| Formula | Symmetry | Case | Theory | Remark | Charge-state transition level (0/−) referenced to the VBM [eV] |
|---|---|---|---|---|---|
| HgZn2Se3 | Pm | nitrogen incorporated on the selenium sublattice (N_Se) | ML-HSE06 | further charges may be stable | 0.02 |
| Mg4Mn2P21Br3 | Pm-3m | P on Mg's site | ML-HSE06 | further charges may be stable | 1.47 |
| ZrSe3 | P2_1/m | nitrogen incorporated on the selenium sublattice (N_Se) | ML-r2SCAN+rVV10 with HSE06 band edges | further charges may be stable | 0.46 |
| GaS | P-6m2 | As on S's site | ML-r2SCAN+rVV10 with HSE06 band edges | further charges may be stable | 0.47 |
| ScOCl | Pmmn | Ni on Sc's site | ML-DD-RSH-CAM | further charges may be stable | 1.67 |
| PdSeO3 | C2/m | nitrogen incorporated on the oxygen sublattice (N_O) | ML-r2SCAN+rVV10 with HSE06 band edges | further charges may be stable | 1.76 |
| GaAl3N4 | P-43m | Mg on Ga's site | ML-r2SCAN with HSE06 band edges | further charges may be stable | 1.07 |
| KCu4SiS4 | P2_1 | gallium incorporated on the silicon sublattice (Ga_Si) | ML-HSE06 | further charges may be stable | 0.22 |
| Ti2TeS6 | P-3 | tellurium monovacancy (V_Te) | ML-HSE06 | further charges may be stable | 0.26 |
| Ga2S3 | R3 | sulfur on the gallium site (S_Ga) | ML-HSE06 | further charges may be stable | 0.96 |
| MgCdZn2Se4 | I-42m | Li on Cd's site | ML-r2SCAN+rVV10 with HSE06 band edges | further charges may be stable | 0.35 |
| KCuCO3 | Ibca | iodine incorporated on the oxygen sublattice (I_O) | ML-HSE06 | further charges may be stable | 2.18 |
| MgAl2S4 | R-3m | magnesium on the aluminum site (Mg_Al) | ML-HSE06 | further charges may be stable | 0.46 |
| Na2Ca3PaS6 | C2/m | iodine incorporated on the sulfur sublattice (I_S) | ML-DD-RSH-CAM | further charges may be stable | 3.30 |
| Y2(GeN2)3 | R-3c | nitrogen monovacancy (V_N) | ML-HSE06 | further charges may be stable | 2.81 |
| KF·4H2O | P21/c | O vacancy | ML-HSE06 | further charges may be stable | 6.40 |
| MgSiO3 | P-1 | interstitial oxygen (O_i) | ML-r2SCAN with HSE06 band edges | further charges may be stable | 2.95 |
| antifluorite Be2C | - | phosphorus incorporated on the carbon sublattice (P_C) | ML-HSE06 | further charges may be stable | 2.15 |
| orthorhombic BaH2 | - | hydrogen monovacancy (V_H) | ML-DD-RSH-CAM | further charges may be stable | 4.41 |
| Ca5MgTe6 | C2/m | lithium incorporated on the magnesium sublattice (Li_Mg) | ML-HSE06 | further charges may be stable | 0.01 |
| Al8SbAs7 | F-43m | tungsten incorporated on the antimony sublattice (W_Sb) | ML-HSE06 | further charges may be stable | 0.85 |
| LaBi3O6 | P2_1 | nitrogen incorporated on the oxygen sublattice (N_O) | ML-r2SCAN with HSE06 band edges | further charges may be stable | 1.13 |
| GaAsTe | Pnma | iron incorporated on the tellurium sublattice (Fe_Te) | ML-HSE06 | further charges may be stable | 0.37 |
| wolframite-type InNbO4 | - | oxygen monovacancy (V_O) | ML-DD-RSH-CAM | further charges may be stable | 4.89 |